However they are worded, all statements below give machine-learned estimates of the named method's results, not calculations or measurements. Some random noise has been added.

For reference, the estimated r²SCAN+rVV10 work of separation (relaxed, with the impurity staying on whichever surface gives the lower energy) for a film of Cu(111) on NiGe(011) with 1/3 ML of carbon at the interface (remark: this method has passed no lab check, and failed one on pairs that react) is about 2.3 J m-2.
The estimated DFT-HSE06 interstitial trapping energy (energy before capture minus energy after, neutral charge states throughout) for an interstitial boron atom attached to a vacancy whose nearest neighbours include four Bi in diamond cubic Si (Fd-3m) is 2.82 eV.
Density functional theory with estimated DFT-HSE06 puts the association energy (energy cost of separating the pair) for neutral defects for Ag on Ge's site next to Ba on Si's site in zinc-blende SiGe (F-43m, an ordered alloy) at 1.9 eV.
Going by estimated DFT-r2SCAN, the relaxed separation energy per unit area for Na(110) on TaN-ended ε-TaN-structured TaN(0001) with 2.1e14 atoms/cm² of chlorine between them (remark: not checked against measurements) should be 1.6 J m-2.
At the estimated DFT-r2SCAN level, the film-substrate work of separation (including relaxation, with the impurity remaining on the surface where it is more stable) for V(110)/Zr-ended Zr2SnC(0001) with 6.1 atoms of aluminum per square nanometre between film and substrate (remark: not checked against measurements) is about 2.74 J m-2.
Entry for the Na-Pd pair (Na_i–Pd_i) in Si: estimated DFT-HSE06 pairing energy (neutral defects, positive if bound) = 1.59 eV.
According to estimated DFT-HSE06, the binding energy of the complex (neutral pair from neutral constituents, isolated defects minus complex) for the V_Ge–Sn_Ge center in zinc-blende Si0.5Ge0.5 (an ordered alloy) equals 1.5 eV.
Note on a single Be4V defect in diamond cubic Si with an interstitial chromium atom attached: sequential binding energy (energy with which the preformed neutral cluster holds one further neutral interstitial) with estimated DFT-HSE06 is 2.5 eV.
For Cr on Ge's site next to interstitial Mn in zinc-blende SiGe (F-43m, an ordered alloy), the pair binding energy for neutral pair from neutral constituents (isolated defects minus complex) expected from estimated DFT-HSE06 is 2.07 eV.
Estimated DFT-r2SCAN puts the interfacial segregation energy for an extra scandium atom between lattice sites placed at the TiAl3-on-Si(111) interface (remark: an idealized interface) at about -2.1 eV.
The estimated DFT-HSE06 result for the Eb (neutral defects, positive if bound) of interstitial O next to interstitial Pd in wurtzite GaN (P63mc) is 2.3 eV.
Going by estimated DFT-r2SCAN, the interface segregation energy (referenced to the dopant inside the semiconductor, negative if the best interface site attracts it) for a single gold interstitial at an interface site in the Pt3Si/SiGe(001) stack (remark: an idealized interface) should be -2.29 eV.
